A fitted model's guesses for known or invented materials (not calculations):

ML-r²SCAN run on tetragonal PdHfZnIn (P4mm, no. 99) finished: ω_p = 4.6 eV
ML-RPBE run on monoclinic Ag2BPdPt (C2/m, no. 12), (110) surface plane finished: ΔE_COOH* (RPBE) = -0.3 eV
ML-r²SCAN+rVV10 with HSE06 band edges run on ML α-In2Se3 (tetrahedral In down) on a ZrC (100) electrode (remark: this method failed a lab check) finished: φ_Bn = 0.2 eV
ML-r²SCAN run on orthorhombic NaTmGeO4 (Pnma, no. 62), (010) surface plane finished: surface energy γ = 1.2 J/m^2